| Compound | Symmetry | Case | Theory | Remark | Result |
|---|---|---|---|---|---|
| rhombohedral Ga₅In₅La₁₈Te₄₂ | R3 | - | ML-r²SCAN | - | conduction-band effective mass 0.91 m₀ |
| orthorhombic Co₂Sc₂Si | Immm | - | ML-r2SCAN, quasi-harmonic to first order | - | direction-averaged linear expansion coefficient αL(300 K) computed with the r2SCAN functional 10.6 10⁻⁶/K |
| orthorhombic VIn₂LiSb₄ | Cmmm | - | ML-r²SCAN | - | ΔEf -0.13 eV per atom |
| CaSi/AlN (10-10) | - | - | ML-r²SCAN | - | specific interfacial energy 1.65 J m-2 |
| monoclinic InCdAgS₃ | Cc | - | ML-r2SCAN+rVV10 | - | ΔEf -0.62 eV per atom |
| orthorhombic RhFeP₂ | Pmc2₁ | - | ML-r²SCAN | - | incompressibility 184 GPa |
| triclinic MnW₃Sb₆O₂₄ | P1 | - | ML-r2SCAN+U | - | hole effective mass 13.1 m₀ |
| YSe on β-Ga2O3(001) | - | - | ML-r²SCAN | - | specific interfacial energy -2.96 J m-2 |
| monoclinic PtHf₂P(011) surface | P2₁/m | - | an ML model of the study of adsorption in HSE06+D4 (starting from r2SCAN's structures) | - | CO adsorption energy (HSE06+D4) -2.13 eV |
| AgNbO3/PbZr0.5Sn0.5O3 on KTaO3(001) | - | - | an ML model of a dielectric-dependent hybrid with spin–orbit coupling | this method failed a lab check | conduction-band edge of PbZr₀.₅Sn₀.₅O₃ above that of AgNbO₃ 0.82 eV |
| AuGe2 | Fm-3m | - | ML-PBEsol | - | incompressibility 92 GPa |
| trigonal Be₂WC₂ | P-3m1 | - | ML-PBEsol | - | incompressibility 286 GPa |
| cubic YNaCs₂F₆ | Fm-3m | vacant Na site | ML-DD-RSH-CAM | further charges may be stable | (0/-) defect level above the top of the valence band 3.50 eV |
| NaTaMoO6 | P-31c | - | ML-r²SCAN | - | incompressibility 63 GPa |
| NaF (100) [Fm-3m] on NbRuSb (110) [F-43m] | - | - | ML-r2SCAN+rVV10 | this method failed a lab check | work of separation 0.57 J m-2 |
| orthorhombic Ga₂CaO₄ | Cmce | - | ML-PBE0 | - | high-frequency relative permittivity 3.20 |
| monoclinic Ba₂PbCl₆ | C2/m | - | ML-r²SCAN | - | hole effective mass 2.18 m₀ |
| monoclinic SrO₂ | C2/c | N substitutional on O | ML-DD-RSH-CAM | further charges may be stable | (+/0) defect level above the top of the valence band 2.89 eV |
| orthorhombic HfCuCsS₃(100) surface | Pnma | - | ML-r²SCAN | - | IP 1.48 eV |
| Zr3Ni2IrAl3 | P-62m | (10-10) surface | ML-r²SCAN | - | surface energy γ 2.10 J m-2 |
| YRh/SiGe (100) | - | - | ML-r2SCAN with HSE06 band edges | this method failed a lab check | n-type Schottky barrier 0.41 eV |
| cubic OsCs₂Br₆ | Fm-3m | - | ML-r2SCAN+rVV10 | - | hole effective mass 4.4 m₀ |
| Ni2GeZn4 | I4/mmm | - | ML-r²SCAN | - | predicted bandgap energy 0.00 eV |
| Au₃Ga/SiO₂ interface | - | - | ML-r²SCAN | a learned potential made the glass | unrelaxed work of adhesion 0.14 J m-2 |